Estimates, from a fitted model

Columns: ML-estimated nanoindentation hardness [GPa]; ML-estimated bulk modulus K [GPa]
Sn2NiHo3 4.1, 77
Al0.95H0.05N 18, 200
ScRh3B0.1C0.9 5.0, 230
Nb0.72Mn2.28 8.0, 140
Ni3Sc 3.8, 150
CuSrGe 3.5, 57
cubic Pt0.89Au0.11 (Fm-3m, #225) 1.3, 270
YLiGe 4.4, 64